# Properties predicted by machine learning for known or invented materials

Calculations on Ag3CuS2 (No. 88) with ML-DD-r2SCANH with spin-orbit coupling yield a DD-r2SCANH minimum direct gap minus fundamental gap of 0.023 eV.

With ML-DD-r2SCANH with spin-orbit coupling, we obtain for NbSbO5 (C2/c) a DD-r2SCANH minimum direct gap minus fundamental gap of 0.387 eV.

Calculations on AcYSO2 (No. 2) with ML-DD-r2SCANH with spin-orbit coupling yield a DD-r2SCANH minimum direct gap minus fundamental gap of 0.027 eV.

With ML-DD-r2SCANH with spin-orbit coupling, we obtain for CaHgZn2Te4 (I-42m) a DD-r2SCANH minimum direct gap minus fundamental gap of 0.004 eV.

Calculations on SrBe9B8O22 (No. 15) with ML-DD-r2SCANH with spin-orbit coupling yield a DD-r2SCANH minimum direct gap minus fundamental gap of 0.048 eV.

Calculations on Al3V15Bi2S45 (No. 40) with ML-DD-r2SCANH yield a DD-r2SCANH minimum direct gap minus fundamental gap of 0.037 eV.

With ML-DD-r2SCANH with spin-orbit coupling, we obtain for Be2Zn3Cd5Se10 (No. 9) a DD-r2SCANH minimum direct gap minus fundamental gap of 0.000 eV.

Calculations on M-fergusonite praseodymium orthoniobate with ML-DD-r2SCANH (remark: 4f levels left out) yield a DD-r2SCANH minimum direct gap minus fundamental gap of 0.094 eV.

Calculations on Cs4As2O7 (No. 164) with ML-DD-r2SCANH with spin-orbit coupling yield a DD-r2SCANH minimum direct gap minus fundamental gap of 0.038 eV.

With ML-DD-r2SCANH with spin-orbit coupling, we obtain for KCuAl2S4 (No. 82) a DD-r2SCANH minimum direct gap minus fundamental gap of 0.009 eV.

With ML-DD-r2SCANH with spin-orbit coupling, we obtain for AgHg2AlS4 (No. 121) a DD-r2SCANH minimum direct gap minus fundamental gap of 0.008 eV.

Calculations on Ca3La4O9 (P1) with ML-DD-r2SCANH with spin-orbit coupling yield a DD-r2SCANH minimum direct gap minus fundamental gap of 0.037 eV.

Calculations on BaDyAuSe3 (Cmcm) with ML-DD-r2SCANH with spin-orbit coupling (remark: 4f levels left out) yield a DD-r2SCANH minimum direct gap minus fundamental gap of 0.136 eV.

With ML-DD-r2SCANH with spin-orbit coupling, we obtain for RbCdThPSe2 (No. 63) a DD-r2SCANH minimum direct gap minus fundamental gap of 0.044 eV.

With ML-DD-r2SCANH with spin-orbit coupling, we obtain for KLaSe2 (No. 141) a DD-r2SCANH minimum direct gap minus fundamental gap of 0.021 eV.

Calculations on Mg2OS (No. 33) with ML-DD-r2SCANH with spin-orbit coupling yield a DD-r2SCANH minimum direct gap minus fundamental gap of 0.000 eV.

With ML-DD-r2SCANH with spin-orbit coupling, we obtain for Sc2TaSbO7 (No. 60) a DD-r2SCANH minimum direct gap minus fundamental gap of 0.039 eV.

With ML-DD-r2SCANH with spin-orbit coupling, we obtain for Ag2HgSiSe4 (No. 82) a DD-r2SCANH minimum direct gap minus fundamental gap of 0.009 eV.

With ML-DD-r2SCANH with spin-orbit coupling, we obtain for FrRbBi2Mo4O16 (No. 8) a DD-r2SCANH minimum direct gap minus fundamental gap of 0.049 eV.

With ML-DD-r2SCANH with spin-orbit coupling, we obtain for Sb4S6 (No. 215) a DD-r2SCANH minimum direct gap minus fundamental gap of 0.050 eV.

Calculations on Pb2Y2O7 (No. 227) with ML-DD-r2SCANH with spin-orbit coupling yield a DD-r2SCANH minimum direct gap minus fundamental gap of 0.019 eV.

With ML-DD-r2SCANH with spin-orbit coupling, we obtain for Mg3Al5Cu7Sn3Se20 (No. 5) a DD-r2SCANH minimum direct gap minus fundamental gap of 0.003 eV.

With ML-DD-r2SCANH with spin-orbit coupling, we obtain for Mg2Al6ZnO12 (No. 4) a DD-r2SCANH minimum direct gap minus fundamental gap of 0.019 eV.

Calculations on Na6V2TeSe7 (No. 14) with ML-DD-r2SCANH with spin-orbit coupling yield a DD-r2SCANH minimum direct gap minus fundamental gap of 0.026 eV.